Approximate values: calculated results with some random noise added.

The approximate r2SCAN number for the interfacial segregation energy relative to bulk Si₀.₅Ge₀.₅ of an interstitial fluorine impurity at the film-substrate interface of Si₀.₅Ge₀.₅ on Ge(001) (1.55 × 10¹⁴ atoms per square centimeter) (remark: the alloy is an ordered stand-in) is -0.1 eV.
The approximate r2SCAN data give the highest TS energy among impurity hops for Si migration by the vacancy mechanism in TiO2 (P42/mnm, rutile, on Ti's site, paired with a vacancy of Ti, charge -4) as about 1.74 eV.
In this work, the (+1/0) donor level below the conduction band for the Ti_Zr–Fᵢ pair in m-zirconia (remark: Ti_Zr–F_i(+1) can rearrange into a lower defect; Ti_Zr–F_i(+1) is lower with its parts further apart; the host may rearrange around Ti_Zr–F_i(+1); a lower state of Ti_Zr–F_i(+1) may be missing; the host may rearrange around Ti_Zr–F_i(0); Ti_Zr–F_i can rearrange into a lower defect) at the approximate HSE06 level is 4.34 eV.
The predicted E_bind (positive means attraction) for neutral pair from neutral constituents for the Ga_Si–P_C pair in 4H-silicon carbide, using approximate HSE06, is 3.51 eV.
In the case of the Zn_Al–Zn_Al pair in wurtzite aluminum nitride (P6₃mc, No. 186), the E_bind (positive means attraction) for Zn_Al⁻¹ + Zn_Al⁻¹ ⇌ (Zn_Al–Zn_Al)⁻² from approximate HSE06 is -0.67 eV.
Using approximate r2SCAN, we find that the unrelaxed work of separation for Ni3Bi on amorphous SiO2 (remark: a learned potential made the glass) is about 0.0 J/m2.
For reference, the approximate r²SCAN+rVV10 with HSE06 band edges valence band offset Ev(SnS₂) − Ev(PtTeS) for the PtTeS/SnS₂ vdW heterojunction (remark: this method failed a lab check: barrier for holes) is -0.91 eV.
With approximate r²SCAN+rVV10, the ideal work of separation for Mo₂C(110) covered by Cu₃Au(111) is about 3.50 J/m2.
Turning to Fe migration by the interstitial mechanism in SnO (P4/nmm, tetragonal, charge +1, unpaired electrons: 3), the approximate HSE06 migration energy barrier Em parallel to the (0 0 1) plane amounts to about 0.1 eV.
Modelling a-Sr₀.₇Ta₀.₃O₁.₄₅ on top of GaN (remark: a learned potential made the glass; this method failed a lab check: barrier for electrons) with approximate r²SCAN with hybrid band edges, one finds that the electron injection barrier is 1.9 eV.
The grain boundary segregation free energy obtained with approximate r2SCAN for S dissolved in Al at 600 K is about -1.20 eV.
